Machine-learning estimates, not calculations

formula  symmetry  case  theory  remark  result
wurtzite BeO  P63mc  Fe on Be's site next to Te on O's site  surrogate DFT-HSE06  -  Eb (positive = bound) for neutral pair from neutral constituents 0.99 eV
α-Al2O3  -  Ca_Al-Li_Al complex  ML-predicted DFT-HSE06  shallow levels aren't counted  trap level Et − Ev (0/−) 1.41 eV
rutile SnO2  P4_2/mnm  K_Sn-Zn_Sn complex  estimated DFT-HSE06  shallow levels aren't counted  trap level Et − Ev (−/2−) 1.56 eV
monoclinic HfO2  -  Be_i-F_i complex  ML-predicted DFT-HSE06  shallow levels aren't counted  trap level Et − Ev (2+/+) 0.58 eV